# Approximate values from a learned model for real and hypothetical materials

We ran ML-DFT-r2SCAN on the (116) face of Cd₂K₃F₇ (I4/mmm, No. 139) (from the bulk band edges) and found that its ionization energy is 6.25 eV.

When the (01-11) face of Dy₂O₂S (P-3m1, No. 164) (from the bulk band edges) is calculated with ML-DFT-r2SCAN (remark: 4f levels left out), the ionization energy is 5.71 eV.

When the (211) face of Cu₃Tm₃Sb₄ (I-43d, No. 220) (from the bulk band edges) is calculated with ML-DFT-HSE06 (remark: 4f levels left out), the ionization energy is 4.63 eV.

We ran ML-DFT-r2SCAN on the (010) face of Sb₄BeS₇ (C2/m, No. 12) (from the bulk band edges) and found that its ionization energy is 5.46 eV.

When the (01-12) face of Ta₂Ca₃O₈ (R-3m, No. 166) (from the bulk band edges) is calculated with ML-DFT-r2SCAN, the ionization energy is 6.56 eV.

When the (010) face of Al₂MgSiAs₄ (Pmc2₁, No. 26) (from the bulk band edges) is calculated with ML-DFT-HSE06, the ionization energy is 5.48 eV.

We ran ML-r2SCAN+rVV10 on the (001) face of RbKFrSb (P1, No. 1) (from the bulk band edges) and found that its ionization energy is 1.86 eV.

We ran ML-DFT-r2SCAN on the (110) face of WSrO₄ (I4₁/a, No. 88) (from the bulk band edges) and found that its ionization energy is 7.63 eV.

When the (001) face of Co₃Mn₂Sb₁₀O₃₀ (P-42m, No. 111) (from the bulk band edges) is calculated with ML-DFT-HSE06, the ionization energy is 6.83 eV.

When the (110) face of Ga₃Tl₂Mg₅F₂₅ (Immm, No. 71) (from the bulk band edges) is calculated with ML-DFT-HSE06, the ionization energy is 11.32 eV.

When the (102) surface of FrOH (P21/c) (from the bulk band edges) is calculated with ML-DFT-HSE06, the ionization energy is 4.49 eV.

When the (001) face of Na₄TeO₅ (I4, No. 79) (from the bulk band edges) is calculated with ML-DFT-r2SCAN, the ionization energy is 4.44 eV.

When the (001) face of Ta₂BaCs₂O₇ (I4/mmm, No. 139) (from the bulk band edges) is calculated with ML-r2SCAN+rVV10, the ionization energy is 3.40 eV.

When the (120) face of CaSiO₃ (Pnma, No. 62) (from the bulk band edges) is calculated with ML-DFT-r2SCAN, the ionization energy is 6.67 eV.

When the (100) face of CuRa₅O₆ (C2/m, No. 12) (from the bulk band edges) is calculated with ML-DFT-HSE06, the ionization energy is 3.33 eV.

We ran ML-DFT-HSE06 on the (001) face of Ba₂CuAs₂O₈ (C2/m, No. 12) (from the bulk band edges) and found that its ionization energy is 7.25 eV.

When the (100) surface of SbSe6IF6 (P2/c) (from the bulk band edges) is calculated with ML-DFT-r2SCAN, the ionization energy is 6.91 eV.

We ran ML-DFT-HSE06 on the (001) face of BeZn₂SiTe₄ (I-42m, No. 121) (from the bulk band edges) and found that its ionization energy is 4.68 eV.

When the (100) face of MoWS₄ (Pm, No. 6) (from the bulk band edges) is calculated with ML-DFT-HSE06, the ionization energy is 5.61 eV.

When the (1110) face of CaMg₄S₅ (I-4m2, No. 119) (from the bulk band edges) is calculated with ML-DFT-r2SCAN, the ionization energy is 6.05 eV.

We ran ML-DFT-r2SCAN on the (001) face of Ti₂BaO₅ (Cmcm, No. 63) (from the bulk band edges) and found that its ionization energy is 4.78 eV.

We ran ML-r2SCAN+rVV10 on the (010) surface of CaIn2O4 (Pnma) (from the bulk band edges) and found that its ionization energy is 6.34 eV.

When the (111) face of NpCaF₆ (Fm-3m, No. 225) (from the bulk band edges) is calculated with ML-DFT-r2SCAN, the ionization energy is 6.79 eV.

We ran ML-r2SCAN+rVV10 on the (021) face of TlK₃As₂O₈ (C2/c, No. 15) (from the bulk band edges) and found that its ionization energy is 6.10 eV.